SrLa2GeN4 in Cmcm by ML-r²SCAN => CBM effective mass 0.5 m_e
Os(NLi3)4(NO)Br3 in I4mm by ML-r²SCAN+rVV10 => CBM effective mass 1.7 m_e